Approximate values: calculated results with some random noise added.

Note that the approximate r2SCAN+rVV10 with HSE06 band edges valence band offset of the film with respect to the substrate for P63/mmc GaSe(0001) on Fm-3m Na2O(111) is -0.51 eV.
At the approximate HSE06 level, the binding energy (neutral pair from neutral constituents, positive if bound) for the complex formed by a Sc atom occupying a Zr lattice site and a Ta atom occupying a Zr lattice site in m-zirconia is 3.6 eV.
Entry for the complex formed by a substitutional Al atom and a substitutional Ge atom in cubic diamond (carbon): approximate HSE06 binding energy (Fermi energy at mid-gap, positive if bound) = -2.8 eV.
The approximate HSE06 data give the E(solute at interface) − E(solute in bulk Si₀.₅Ge₀.₅) for N substituting for Ge or Si at the Si₀.₅Ge₀.₅/Si(111) heterointerface (1.95×10¹⁴ per cm²) (remark: another sort of site lies lower; the alloy is an ordered stand-in) as -0.30 eV.
Method: approximate r2SCAN; property: upper-bound migration barrier for 2D percolation within the (1 0 0) plane; structure: vanadium hopping between interstitial positions in θ-alumina (3+ charge state, unpaired electrons: 2); value: 1.18 eV.
In approximate r2SCAN, the lowest energy found at a separation of 4.9 Å relative to the nearest-neighbor pair (charge state -2) associated with the complex formed by an O atom occupying a P lattice site and a vacancy on the In sublattice in cubic indium phosphide (F4̄3m) (remark: O_P–v_In can rearrange into a lower defect) is about 1.26 eV.
Approximate HSE06 | the complex formed by a Fe atom occupying a Ga lattice site and H in an interstitial position in α-gallium nitride | binding energy (neutral pair from neutral constituents, positive if bound) | 2.01 eV
With the approximate r2SCAN functional, the metastable (2+/3+) defect level above the top of the valence band for the complex formed by a N atom occupying a P lattice site and a vacancy on the P sublattice in 3C-gallium phosphide (remark: N_P–v_P can rearrange into a lower defect) works out to about -0.2 eV.
